A fitted model's guesses for real and hypothetical materials:

According to ML-r2SCAN+rVV10, the single-layer BiOCl/Pt₃Sn(111) interface has a unrelaxed work of separation of 0.34 J/m².
According to ML-r2SCAN, KCu₅Si₃ in Cmcm has a plasma frequency of 3.78 eV.
At the ML-r2SCAN+U and HSE06 level, MnIn2WO8 in Cmmm shows a static dielectric constant of 36.1.
At the ML-r2SCAN level, non-crystalline Si₂₃Al₁₆.₇O₃₈.₆N₂₁.₇ (remark: a learned potential made the glass) shows a formation energy of -2.24 eV/atom.
At the ML-r2SCAN+rVV10 with HSE06 band edges level, the cubic LaNi₂(110)/tetragonal MgGeAs₂(100) contact (remark: this method failed a lab check) shows an electron barrier of 0.60 eV.
At the ML-r2SCAN level, BaZr₄Si₆Mo₆S₈ in P1 shows a shear modulus of 46.5 GPa.
At the ML-r2SCAN level, NiPd₃Au₁₂ in P4/mmm shows an estimated band gap of 0.00 eV.
At the ML-PBEsol level, the (001) surface of Rh4Pt6CdSi5 in Pm shows a surface energy of 1.70 J/m2.
At the ML-r2SCAN level, Tl₃Rh₄P₂ in Cmmm shows an estimated band gap of 0.00 eV.
At the ML-r2SCAN level, TaPd3 on GaSb(001) shows an interface energy of 0.27 J/m².
According to ML-r2SCAN, RuCu₂Al₇ in P4/mnc has a plasma frequency of 3.04 eV.
At the ML-r2SCAN+rVV10 level, Sc2MnS6 in P-1 shows a bulk modulus of 41.6 GPa.
According to ML-RPBE, the (10-12) surface of Ru₂GeSb in P6₃/mmc has an adsorption energy of N by RPBE of 0.34 eV.
According to ML-r2SCAN+rVV10, BaSe in Fm-3m (at 300 K) has an isotopically pure lattice thermal conductivity of 10.2 W/(m K).
According to ML-r2SCAN+rVV10, non-crystalline Nb₁₅.₈In₁₃.₅Bi₄.₄O₆₆.₃ (remark: a learned potential made the glass) has a Young's modulus of 81 GPa.
At the ML-r2SCAN+rVV10 level, Ba₄BeZn₃S₂F₁₂ in Cm shows an electron effective mass of 0.55 m_e.
At the ML-r2SCAN+U level, BaPu(PO₄)₂ in C2/m shows an estimated band gap of 1.80 eV.
According to ML-r2SCAN and r2SCAN+rVV10, Sb₂AsSe₂ in C2/m has a static dielectric constant of 59.5.
At the ML-r2SCAN level, BaCeN2 in R-3m (at 300 K) shows an isotopically pure lattice thermal conductivity of 3.3 W/(m K).
According to ML-r2SCAN, oxygen in silver at 600 K has a free energy of segregation to grain boundaries of -0.36 eV.
At the ML-r2SCAN level, SnCl₄·8H₂O in C2/c shows a mean linear thermal expansion at 300 K of 24.7 ppm/K.
According to an ML model of the study of adsorption in HSE06+D4 (starting from r2SCAN's structures), the (111) surface of BeAu₂Ga in Fm-3m has an adsorption energy of O by HSE06+D4 of -0.14 eV.
According to ML-r2SCAN, V₂ZnHfTe₄ in I-4 has an electronic permittivity by r2SCAN of 13.1.
At the ML-HSE06 with spin–orbit coupling level, the junction between Ga₀.₀₆₂₅In₀.₉₃₇₅As and AlSb₀.₇₅As₀.₂₅, strained to InP (001) (remark: this method failed a lab check) shows a hole barrier from the first layer into the second of -0.13 eV.
According to ML-r2SCAN+rVV10 with HSE06 band edges, tetragonal TeO₂(100) on top of rhombohedral BaTiO₃(11-20) has a valence offset (film less substrate) of 0.35 eV.
According to ML-r2SCAN, SnSc4Zn3P5 in Imm2 has a shear modulus of 50 GPa.
According to ML-r2SCAN, Sc₃Co₂Al in P4/mmm has an estimated band gap of 0.00 eV.
At the ML-r2SCAN level, the HfB₂/diamond(100) metal-semiconductor junction shows an interface energy of 4.64 J/m².
According to ML-r2SCAN+rVV10, non-crystalline La₁₆.₃Al₁₃.₃Ta₇.₄O₆₃ (remark: a learned potential made the glass) has a Young's modulus of 94 GPa.
According to ML-r2SCAN, Be2OTe in Pmmn has a mean lattice thermal conductivity with one isotope of each element at 300 K by the Boltzmann equation in r2SCAN of 18.1 W/(m K).
According to ML-r2SCAN, Ni₂AlZr₂N₅ in P6₃/mmc has a bulk modulus of 217 GPa.
According to ML-r2SCAN+rVV10 with HSE06 band edges, the V(110)–wurtzite-structured AlN(11−20) interface has an electron barrier of 2.45 eV.